Calculated results with some random noise added

## germanium, N<sub>Ge</sub>-B<sub>Ge</sub> pair
approximate HSE06 results
E<sub>b</sub> (E<sub>F</sub> = E<sub>v</sub> + E<sub>g</sub>/2, > 0 is attractive): 0.16 eV

## monoclinic gallia, Si<sub>Ga</sub>-Hf<sub>Ga</sub> pair
approximate HSE06 results
E<sub>b</sub> (Hf<sub>Ga</sub><sup>+</sup> + Si<sub>Ga</sub><sup>+</sup> ⇌ (Hf<sub>Ga</sub>–Si<sub>Ga</sub>)<sup>2+</sup>, > 0 is attractive): 0.23 eV

## alpha-aluminium oxide, C<sub>Al</sub>-C<sub>Al</sub> pair
approximate HSE06 results
E<sub>b</sub> (C<sub>Al</sub><sup>+</sup> + C<sub>Al</sub><sup>2+</sup> ⇌ (C<sub>Al</sub>–C<sub>Al</sub>)<sup>3+</sup>, > 0 is attractive): 1.36 eV

## 4H-SiC (space group P63mc), As on Si's site next to vanadium (V, which isn't a vacancy) on Si's site
approximate HSE06 results
E<sub>b</sub> (neutral defects, > 0 is attractive): 1.69 eV

## gallium mononitride, N<sub>i</sub>-Si<sub>Ga</sub> pair
approximate HSE06 results
E<sub>b</sub> (Si<sub>Ga</sub><sup>+</sup> + N<sub>i</sub><sup>-</sup> ⇌ (Si<sub>Ga</sub>–N<sub>i</sub>)<sup>0</sup>, > 0 is attractive): 1.51 eV

## diamond cubic Si (space group Fd-3m), Bi on Si's site next to Sb on Si's site
approximate HSE06 results
E<sub>b</sub> (n-type limit, E<sub>F</sub> = E<sub>c</sub>, > 0 is attractive): 0.18 eV

## aluminium nitride, Zn<sub>Al</sub>-Be<sub>Al</sub> pair
approximate HSE06 results
E<sub>b</sub> (p-type limit, E<sub>F</sub> = E<sub>v</sub>, > 0 is attractive): 0.51 eV

## 2H-molybdenum(IV) sulfide (space group P6<sub>3</sub>/mmc, No. 194), N<sub>S</sub>-N<sub>S</sub> pair
approximate HSE06 results
E<sub>b</sub> (N<sub>S</sub><sup>0</sup> + N<sub>S</sub><sup>0</sup> ⇌ (N<sub>S</sub>–N<sub>S</sub>)<sup>0</sup>, > 0 is attractive): 0.5 eV